Surrogate-model predictions

Task: estimate the surrogate HSE result for the La–S complex (La_B–S_N) in h-boron nitride (space group P63/mmc, no. 194).
Answer: binding energy of the complex for (La_B-S_N) (q = -1) from La_B (q = -1) + S_N (q = 0) (positive if bound) 2.18 eV

Q: What does estimated HSE give for the Al–N complex (Al_Zr–N_i) in monoclinic HZO (HfZrO4) (space group Pc, no. 7) (an ordered alloy)?
A: The binding energy of the complex for neutral pair from neutral constituents (positive if bound) is 2.49 eV.

Task: estimate the ML-estimated HSE result for B on Hf's site next to Be on Hf's site in HfSiO4 (space group I41/amd).
Answer: binding energy of the complex for neutral pair from neutral constituents (positive if bound) 1.53 eV

Q: What does ML-estimated HSE give for the As–Ru complex (As_C–Ru_Si) in 4H-silicon carbide (space group P63mc, no. 186)?
A: The binding energy of the complex for (As_C-Ru_Si) (q = -1) from As_C (q = +1) + Ru_Si (q = -1) + e⁻ (positive if bound) is 1.23 eV.

Task: estimate the surrogate HSE result for the Li–Mn complex (Li_Hf–Mn_Hf) in monoclinic hafnium oxide (space group P21/c, no. 14).
Answer: binding energy of the complex for (Li_Hf-Mn_Hf) (q = -5) from Li_Hf (q = -3) + Mn_Hf (q = -2) (positive if bound) -1.19 eV

Q: What does ML-estimated HSE give for the La–Cu complex (La_Al–Cu_i) in corundum (alumina)?
A: The binding energy of the complex for (La_Al-Cu_i) (q = +2) from La_Al (q = 0) + Cu_i (q = +2) (positive if bound) is 0.35 eV.

Task: estimate the surrogate HSE result for N on O's site next to interstitial vanadium (V, which isn't a vacancy) in wurtzite ZnO (space group P63mc).
Answer: binding energy of the complex for Fermi level at the conduction band minimum (positive if bound) 1.05 eV

Task: estimate the ML-estimated HSE result for the Cd–Cr complex (Cd_Ga–Cr_i) in zinc-blende gallium phosphide.
Answer: binding energy of the complex for neutral pair from neutral constituents (positive if bound) 2.05 eV

Task: estimate the ML-predicted HSE result for the Cu–Mn complex (Cu_i–Mn_i) in cubic scandium oxide (space group Ia-3, no. 206).
Answer: binding energy of the complex for Fermi level in the middle of the gap (positive if bound) 0.25 eV

Q: What does ML-predicted HSE give for the Mo–K complex (Mo_Al–K_i) in zinc-blende aluminum arsenide (space group F-43m, no. 216)?
A: The binding energy of the complex for Fermi level at the valence band maximum (positive if bound) is -0.54 eV.

Q: What does ML-estimated HSE give for the Al–Te complex (Al_Si–Te_N) in beta-silicon nitride (space group P63/m, no. 176)?
A: The binding energy of the complex for (Al_Si-Te_N) (q = +3) from Al_Si (q = 0) + Te_N (q = +2) + h⁺ (positive if bound) is 1.71 eV.

Task: estimate the ML-estimated HSE result for the Ba–Si complex (Ba_Ga–Si_Ga) in wurtzite gallium nitride.
Answer: binding energy of the complex for neutral pair from neutral constituents (positive if bound) 2.99 eV